Crystal & Method & Density [g/cm^3] \\
\hline
amorphous Al52Mg31Ta17 oxide & an ML model of a learned potential & 4.23 \\
amorphous Si59Y21Sc20 oxide & an ML model of a learned potential & 3.16 \\
a-Ga$_{0.1}$Ge$_{0.08}$Si$_{0.29}$Se$_{0.53}$ & an ML model of a learned potential & 3.74 \\
amorphous Sb39Si4Te57 & an ML model of a learned potential & 5.80 \\
amorphous Si53Al43Mn4 oxide & an ML model of a learned potential & 2.46 \\
a-Ge$_{0.13}$Sb$_{0.2}$Te$_{0.16}$S$_{0.51}$ & an ML model of a learned potential & 3.91 \\
a-SiSrO$_x$N$_y$ (Si:Sr = 84:16, O:N = 89:11) & an ML model of a learned potential & 2.71 \\
a-Ga$_{0.51}$Al$_{0.49}$O$_{1.5}$ & an ML model of a learned potential & 3.68 \\
a-Al$_{0.75}$Mg$_{0.17}$Ta$_{0.08}$O$_{1.495}$ & an ML model of a learned potential & 3.56 \\
a-Si$_{0.06}$As$_{0.38}$Te$_{0.56}$ & an ML model of a learned potential & 5.18 \\
a-Ge$_{0.28}$Si$_{0.11}$S$_{0.61}$ & an ML model of a learned potential & 2.62 \\
a-Si$_{0.1}$Sb$_{0.38}$Se$_{0.52}$ & an ML model of a learned potential & 4.74 \\
a-Ge$_{0.21}$Si$_{0.16}$As$_{0.43}$S$_{0.2}$ & an ML model of a learned potential & 3.76 \\
amorphous As52Ge11Se37 & an ML model of a learned potential & 4.34 \\
amorphous Si70Ti16La9Mg5 oxide & an ML model of a learned potential & 2.76 \\
a-In$_{0.56}$Mg$_{0.34}$Si$_{0.1}$O$_{1.38}$ & an ML model of a learned potential & 4.24 \\
a-Ge$_{0.1}$Te$_{0.22}$Se$_{0.68}$ & an ML model of a learned potential & 4.50 \\
amorphous Ge20Si6Se54S20 & an ML model of a learned potential & 3.32 \\
a-Si$_{0.68}$Ta$_{0.26}$Sc$_{0.06}$O$_{2.1}$ & an ML model of a learned potential & 3.52 \\
a-Si$_{0.95}$Y$_{0.05}$O$_{1.975}$ & an ML model of a learned potential & 2.30 \\
amorphous Ge oxynitride with 40% N & an ML model of a learned potential & 3.89 \\
a-Al$_{0.38}$Sc$_{0.32}$Ta$_{0.3}$O$_{1.8}$ & an ML model of a learned potential & 5.10 \\
amorphous Sb57Sr38Mg5 oxide & an ML model of a learned potential & 4.46 \\
a-Ga$_{0.23}$Si$_{0.14}$Se$_{0.44}$O$_{0.19}$ & an ML model of a learned potential & 3.75 \\
a-SiNbO$_x$N$_y$ (Si:Nb = 91:9, O:N = 71:29) & an ML model of a learned potential & 2.74 \\
a-Ga$_{0.05}$Si$_{0.13}$Te$_{0.82}$ & an ML model of a learned potential & 5.13 \\
a-Si$_{0.7}$Ta$_{0.19}$Sr$_{0.11}$O$_{1.985}$ & an ML model of a learned potential & 3.47 \\
a-SiSrScO$_x$N$_y$ (Si:Sr:Sc = 49:45:6, O:N = 68:32) & an ML model of a learned potential & 3.69 \\
amorphous La73Si24Pd3 oxynitride with 17% N & an ML model of a learned potential & 5.52 \\
amorphous Sb30Se20S50 & an ML model of a learned potential & 4.13 \\
a-Te$_{0.84}$S$_{0.16}$ & an ML model of a learned potential & 5.49 \\
a-SiO₂-Ta₂O₅ (molar ratio 75:25) & an ML model of a learned potential & 4.07 \\